Surrogate-model predictions

compound  functional  remark  work of separation [J/m²]
orthorhombic YAlO3 (001) with a cubic ThTe (110) overlayer  estimated r²SCAN+rVV10  this method failed a lab check: work of separation  2